* Sr4Cu2O7 (space group P21/c, monoclinic), La replacing Sr: ML-HSE (remark: further charges may be stable) ε(+/0) − E_v 1.6 eV
* KLiSn2Te3(100) slab (space group I-42d, tetragonal): an ML model of the study of adsorption in HSE06 (starting from r2SCAN+rVV10's structures) HSE06-calculated sulfur adsorption energy ΔE_S 0.2 eV
* glassy Ge–As–Te–Se (11 at.% Ge, 16 at.% As, 55 at.% Te and 18 at.% Se): an ML model of a learned potential density ρ 5.1 g/cm3
* Zr2Ag/Ga2AsP(001) Schottky junction: ML-r²SCAN interfacial energy -1.1 J/m²